Surrogate-model predictions

Formula; Functional; Remark; Separation work [J/m2]
Tl2PtCl6(110) with a Pr(0001) overlayer; surrogate r2SCAN+rVV10; this method failed a lab check: work of separation; 2.58
TlAlF4(001) with an In(001) overlayer; surrogate r2SCAN+rVV10; this method failed a lab check: work of separation; 0.24
BaH2(011) with a TiW(100) [bcc (100)] overlayer; surrogate r2SCAN+rVV10; this method failed a lab check: work of separation; 1.56
YbSi2(11-20) with a Cu3Sn(001) overlayer; surrogate r2SCAN+rVV10; -; 1.37
Mg2NF(101) with an YbSi2(10-11) overlayer; surrogate r2SCAN+rVV10; this method failed a lab check: work of separation; 1.17
Pm-3m BaSnO3(100) on Pm-3m KMgH3(110); surrogate r2SCAN+rVV10; -; 1.27
Fm-3m KCl(100) on Pa-3 MgSe2(110); surrogate r2SCAN+rVV10; -; 0.35
tetragonal HfO2(001) with a CrB4(101) overlayer; surrogate r2SCAN+rVV10; this method failed a lab check: work of separation; 1.31